Estimates, from a fitted model

ML-estimated bandgap [electron volts]:
Ga1.9V0.1O3: 4.24
HgICl: 3.11
Ge0.99Nb0.01Se2: 2.25
Ca2Mg0.99Zn0.01MoO6: 2.75
RbGeS0.1P0.9O5: 5.54
Bi2Te2Se0.75S0.25: 0.28
CoEuSe: 1.00
WV2F6: 1.99
LiIn0.1Ga0.9Se2: 3.09
Cr9Tl2S11: 1.05
CuSiMnS: 1.22
BiY2PS7: 1.99
Ni4Fe3PrO10 (space group Cm): 1.84
KYb(PS3)2: 1.87
EuLu2S4 (space group Pnma): 1.92
Zn2NF: 3.28
ZrMgBaSe4: 1.63
Tl1.9Cs0.1PtCl4 (space group P4/mmm): 1.89
HfS0.5Te1.5: 0.51
BaCr0.8Ga0.2O2: 1.67
Nd12Sr2K3Sb3S29: 2.21
La7.25Nd0.75Bi2S15: 1.61
Cs3CaBr3Cl2: 6.85
Bi7LuO12 (space group I212121): 2.88